Surrogate-model predictions

According to ML-HSE06, Ge_i carrying total charge +4 in ZrO2 (tetragonal) has a migration barrier of 2.56 eV. According to estimated r2SCAN, vacancy-mediated O_Al (V_Al partner) in Al (Fm-3m) (fcc) has an activation energy for migration of 1.12 eV. According to estimated r2SCAN, K migration by the vacancy mechanism in La2O3 (P-3m1) (hexagonal, on La's site, paired with a vacancy of La, charge -5) has a kinetic barrier to long-range diffusion of 1.81 eV. At the ML-r2SCAN level, Fe on the Y site paired with a Y vacancy [-4] in rhombohedral YOF shows a migration barrier of 2.79 eV. According to surrogate r2SCAN, K_i in the +1 charge state in BN (P63/mmc) (hexagonal) has a rate-limiting migration barrier of 0.27 eV. At the ML-r2SCAN level, the 0 state of interstitial Mn in GaSb (zinc-blende) shows a migration barrier of 0.34 eV. At the ML-estimated HSE06 level, the Sr_Zn–V_Zn complex in the -2 charge state in zinc-blende ZnSe shows a rate-limiting migration barrier of 1.77 eV. At the estimated HSE06 level, interstitial Cu in charge state 0 in Sc2O3 (bixbyite) shows an activation energy for migration of 0.91 eV. According to estimated HSE06, Ru atom at an interstitial site in charge state +2 in orthorhombic Si2N2O has a migration barrier of 0.82 eV. At the ML-estimated HSE06 level, interstitial Ag [+2] in HfSiO4 (I41/amd) (zircon-type) shows a migration barrier of 0.26 eV. According to ML-estimated r2SCAN, Ge substituting Ir and migrating via a Ir vacancy in fcc Ir has a migration barrier of 2.12 eV. According to ML-predicted r2SCAN, As_i(+1) in ZnO (P63mc) (wurtzite) has a long-range migration barrier of 0.86 eV.